Surrogate-model predictions

* cubic TbHg (110)/cubic Cr (100) interface: surrogate r2SCAN+rVV10 work of separation 2.57 J/m²
* Ag (001)/Ta-terminated TaB$_{2}$ (0001): surrogate r2SCAN+rVV10 (remark: this method has passed no lab check, and failed one on pairs that react) work of separation 3.21 J/m²
* Pm-3m Ca3PN(100) on P42/mnm SnO2(110): surrogate r2SCAN+rVV10 work of separation 1.7 J/m²
* orthorhombic BaPdS$_{2}$ (010)/tetragonal ScPO$_{4}$ (100) interface: surrogate r2SCAN+rVV10 work of separation 0.85 J/m²
* cubic Co$_{2}$FeAl (100)/rhombohedral Bi (0001) interface: surrogate r2SCAN+rVV10 work of separation 1.79 J/m²
* orthorhombic PtGe$_{2}$ (110)/tetragonal CuInTe$_{2}$ (001) interface: surrogate r2SCAN+rVV10 (remark: this method failed a lab check: work of separation) work of separation 1.1 J/m²
* rhombohedral Sr$_{3}$V$_{2}$O$_{8}$ (0001)/orthorhombic LaGaO$_{3}$ (110) interface: surrogate r2SCAN+rVV10 work of separation 1.36 J/m²
* orthorhombic GdScO$_{3}$ (001)/orthorhombic Bi$_{2}$Al$_{4}$O$_{9}$ (100) interface: surrogate r2SCAN+rVV10 work of separation 0.87 J/m²
* Pnma NiSi(011) on P63/mmc Sr(10-11): surrogate r2SCAN+rVV10 work of separation 2.26 J/m²
* cubic LaH$_{2}$ (111)/trigonal BaMg$_{2}$As$_{2}$ (0001) interface: surrogate r2SCAN+rVV10 (remark: this method failed a lab check: work of separation) work of separation 0.99 J/m²
* TaN (10$\bar{1}$1) [P$\bar{6}$m2]/hexagonal MoS$_{2}$ (0001) interface: surrogate r2SCAN+rVV10 (remark: this method failed a lab check: work of separation) work of separation 1.87 J/m²
* cubic Cr (110)/rhombohedral Ba$_{2}$BiSbO$_{6}$ (11$\bar{2}$0) interface: surrogate r2SCAN+rVV10 (remark: this method failed a lab check: work of separation) work of separation 3.27 J/m²